Neural-network predictions for materials that may not exist (not calculations).

ML-r2SCAN+rVV10 run on indium-sulfur glass (10 at.% In and 90 at.% S) (remark: a learned potential made the glass) finished: formation energy per atom = -0.06 eV/atom